Estimates, from a fitted model

Columns: ML-estimated electron affinity [eV]; ML-estimated formation enthalpy [eV/at.]
Rb4NdBr7: 1.13, -2.1
Zn2S5Pb3: 3.35, -0.66
Ru0.96Os0.04S1.9: 4.55, -0.70
monoclinic H6PbNCl3O (Pc, no. 7): 2.69, -0.8
cubic F (Fm-3m, no. 225): 4.47, -0.16
K3RbH4: 0.63, -0.29
RuS0.975O0.975: 4.52, -1.0
Rb5SnCN2Cl3: 1.40, -1.1
AuSbS2: 3.95, -0.18
Rh0.99Ho0.01I3: 4.56, -0.35
orthorhombic Ca3BCBr2N (Pnma, no. 62): 1.95, -1.4
KCdC3S3N3: 2.57, -0.11
Ca3Nb2O8: 1.68, -3.2
Na1.96O0.94Br0.06: 1.36, -1.5
orthorhombic Y3BrO4 (Cmcm, no. 63): 1.32, -3.7
Zn0.78Ni0.22O: 3.51, -1.7
HfSn2S4: 3.94, -1.0
Cs0.9Rb0.1K2Sb: 1.03, -0.55
Rb3In2SbP2: 2.08, -0.45
Nd0.9Sm0.1Br3: 3.51, -2.3
Sr3Te6Ga2: 3.86, -1.2
YTlCl4: 2.15, -2.1
Ba5GeS7: 1.85, -2.0
Sr0.15Ba0.85Te (Fm-3m): 2.34, -2.0